ML-r²SCAN predicts that an AgNb gate electrode on a-ZrO2 (remark: a learned potential made the glass) has an unrelaxed work of separation of 0.89 J/m2.

ML-r2SCAN+rVV10 with HSE06 band edges predicts that the bismuth oxychloride (001) (matlockite structure)/antimony(0001) interface has an Ec − EF at the interface of 0.09 eV.

ML-r²SCAN gives amorphous Si0.8Sc0.2O1.5N0.27 (remark: a learned potential made the glass) an estimated electronic gap counting tail states of 3.54 eV.

ML-GW (G₀W₀@r2SCAN) gives CoTeO3 (Pnma) an estimated E_gap of 3.09 eV.

ML-r2SCAN with HSE06 band edges gives Ti on Sr's site in Sr2Al2Ti2O9 (Pbcn) (in the growth that favours it most) (remark: further charges may be stable) a midgap formation energy of -0.19 eV.

ML-r2SCAN+U predicts that AcSIrO6 (I-4m2) has a modulus of rigidity (G) of 34.4 GPa.

ML-r²SCAN gives La3CuO2Se3 (Pnma) (at 300 K) a kL (no isotope scattering) of 2.15 W m⁻¹ K⁻¹.

ML-r2SCAN+rVV10 with HSE06 band edges gives the beryllium oxide (11−20) (wurtzite structure)/lead(001) interface an Ec − EF at the interface of 4.71 eV.

ML-r2SCAN+rVV10 predicts that the Cu2TiSe3(110) surface (C2/m) has an ionization energy of 5.31 eV.

ML-r2SCAN, averaged at 300 K, over all directions predicts that Ca2Ge2TeS3 (P-31m) has an average hole effective mass of 0.60 m₀.

ML-r²SCAN predicts that Sc5PTe4 (R-3m) has an incompressibility of 72 GPa.

ML-r²SCAN predicts that the YAgThTe4(30-1) surface (P2/m) (from the bulk band edges) has an ionization energy of 5.37 eV.